Estimated by a model fitted to DFT

Compound & Functional & Work of separation W$_{sep}$ [J/m^2] \\
\hline
AlAs(110)/InS(100) interface & estimated r2SCAN+rVV10 & 0.5 \\
Cr$_2$AlC(0001)/Ti$_3$AlC$_2$(0001) interface & estimated r2SCAN+rVV10 & 5.2 \\
CaF$_2$(111)/CaI$_2$(0001) interface & estimated r2SCAN+rVV10 & 0.2 \\
SrHfO$_3$(010)/Ba$_2$ZrO$_4$(001) interface & estimated r2SCAN+rVV10 & 2.8 \\